* LiPbVF6 (C2): ML-r2SCAN+U predicted electronic band gap 1.9 eV